Machine-learning estimates, not calculations

With surrogate HSE06, we obtain for a pair made of a vanadium interstitial defect and a Ni interstitial defect in monoclinic HfO$_{2}$ a pair binding energy (positive if bound) for E$_{F}$ = E$_{v}$ + E$_{g}$/2 of -0.18 eV.
Calculations on Ta on Ga's site next to Ta on Ga's site in wurtzite GaN in P63mc with ML-HSE06 yield a pair binding energy (positive if bound) for neutral pair from neutral constituents of 0.97 eV.
Calculations on Y migration by the interstitial mechanism in TiO2 in P42/mnm (rutile, charge +3) with ML-estimated HSE06 yield a migration barrier of 1.5 eV.
With ML-estimated HSE06, we obtain for a pair made of O-site N and O-site N in tetragonal SnO a pair binding energy (positive if bound) for neutral pair from neutral constituents of 0.56 eV.
Calculations on a pair made of Si-site Ti and Si-site C in hafnon (HfSiO$_{4}$) with ML-estimated HSE06 (remark: shallow levels aren't counted) yield a charge-state transition level (+/0) under the CBM of 6.23 eV.
With ML-estimated r²SCAN, we obtain for migration of the Ta interstitial in zincblende ZnTe (3+ charge state) a migration barrier of 1.46 eV.
With ML-estimated r²SCAN, we obtain for As migration by the interstitial mechanism in Al2O3 in R-3c (corundum, charge +1) a migration barrier of 2.18 eV.
Calculations on a pair made of Sn-site Y and O-site P in rutile SnO$_{2}$ in No. 136 with ML-HSE06 (remark: shallow levels aren't counted) yield a charge-state transition level (4+/2+) referenced to the VBM of 1.61 eV.
With ML-r²SCAN, we obtain for migration of the B interstitial in diamond-cubic C (2- charge state) a migration barrier of 2.68 eV.
Calculations on a pair made of Zr-site La and Hf-site Be in monoclinic hafnium zirconium oxide HfZrO$_{4}$ in No. 7 (ordered alloy) with ML-HSE06 yield a pair binding energy (positive if bound) for neutral pair from neutral constituents of 1.79 eV.
With ML-estimated HSE06, we obtain for a pair made of O-site Te and Zr-site C in monoclinic ZrO$_{2}$ a pair binding energy (positive if bound) for $\mathrm{C_{Zr}}$ (q = -4) + $\mathrm{Te_{O}}$ (q = 0) -> ($\mathrm{C_{Zr}}$-$\mathrm{Te_{O}}$) (q = -4) of 2.44 eV.
With ML-estimated HSE06, we obtain for a pair made of O-site S and Ga-site Mn in β-Ga$_{2}$O$_{3}$ in No. 12 a pair binding energy (positive if bound) for $\mathrm{Mn_{Ga}}$ (q = +1) + $\mathrm{S_{O}}$ (q = +2) -> ($\mathrm{Mn_{Ga}}$-$\mathrm{S_{O}}$) (q = +3) of 0.06 eV.
With estimated HSE06, we obtain for Nb migration by the vacancy mechanism in ZnS in F-43m (zinc-blende, on Zn's site, paired with a vacancy of Zn, charge +1) a migration barrier of 1.76 eV.
With ML-predicted HSE06, we obtain for a pair made of In-site B and Ga-site Al in monoclinic indium gallium zinc oxide InGaZnO$_{4}$ in No. 10 (ordered alloy) a pair binding energy (positive if bound) for neutral pair from neutral constituents of 0.03 eV.
Calculations on As on C's site next to Ge on C's site in 4H-SiC in P63mc with ML-predicted HSE06 yield a pair binding energy (positive if bound) for $\mathrm{As_{C}}$ (q = +1) + $\mathrm{Ge_{C}}$ (q = +1) -> ($\mathrm{As_{C}}$-$\mathrm{Ge_{C}}$) (q = +2) of -0.32 eV.
Calculations on Al on B's site next to interstitial Li in h-BN in P63/mmc with ML-predicted HSE06 yield a pair binding energy (positive if bound) for p-type limit, E$_{F}$ = E$_{v}$ of 0.54 eV.
Calculations on Ta migration by the vacancy mechanism in CaF2 in Fm-3m (fluorite-type, on Ca's site, paired with a vacancy of Ca, charge +1) with ML-predicted HSE06 yield a migration barrier of 2.91 eV.
Calculations on a pair made of an O interstitial defect and a H interstitial defect in 2H-AlN with estimated HSE06 yield a pair binding energy (positive if bound) for $\mathrm{H_{i}}$ (q = +1) + $\mathrm{O_{i}}$ (q = 0) -> ($\mathrm{H_{i}}$-$\mathrm{O_{i}}$) (q = +1) of 0.78 eV.
Calculations on migration of the Ni interstitial in wurtzite ZnO (1+ charge state) with estimated r²SCAN yield a migration barrier of 0.48 eV.
With ML-estimated HSE06, we obtain for S on O's site next to Se on O's site in hexagonal La2O3 in P-3m1 a pair binding energy (positive if bound) for $\mathrm{S_{O}}$ (q = -1) + $\mathrm{Se_{O}}$ (q = -1) -> ($\mathrm{S_{O}}$-$\mathrm{Se_{O}}$) (q = -2) of 0.55 eV.
Calculations on a pair made of W-site Ta and W-site Al in 2H-WSe$_{2}$ with ML-HSE06 yield a pair binding energy (positive if bound) for n-type limit, E$_{F}$ = E$_{c}$ of -1.38 eV.
Calculations on a pair made of Si-site Hf and Si-site Ca in alpha-quartz SiO$_{2}$ in No. 154 with surrogate HSE06 (remark: shallow levels aren't counted) yield a charge-state transition level (0/−) referenced to the VBM of 3.06 eV.
With ML-predicted HSE06, we obtain for a pair made of Ga-site Sn and Ga-site Na in zincblende GaP in No. 216 a pair binding energy (positive if bound) for $\mathrm{Na_{Ga}}$ (q = -1) + $\mathrm{Sn_{Ga}}$ (q = +1) -> ($\mathrm{Na_{Ga}}$-$\mathrm{Sn_{Ga}}$) (q = 0) of 0.46 eV.
Calculations on Pd migration by the vacancy mechanism in CoSi2 in Fm-3m (fluorite-type, on Si's site, paired with a vacancy of Si) with ML-r²SCAN yield a migration barrier of 1.9 eV.